Task: estimate the ML model of a dielectric-dependent hybrid + SOC result for the β-Al1.5In0.25Ga0.25O3/β-InGaO3 heterojunction, coherently strained to (001)-oriented β-Al1.25Ga0.75O3 (remark: this method failed a lab check).
Answer: electron barrier from the first layer into the second -1.6 eV

Task: estimate the ML-r2SCAN+rVV10 result for the YSi(010) (Cmcm)/IrF3(10-11) (R-3c) interface (remark: this method failed a lab check).
Answer: work of separation 4.3 J/m²

Task: estimate the ML-r²SCAN result for B24O48PtSc7 [P1].
Answer: static dielectric constant 6.0

Task: estimate the ML-r2SCAN+rVV10 result for OPb3Ti [R3].
Answer: shear modulus 15 GPa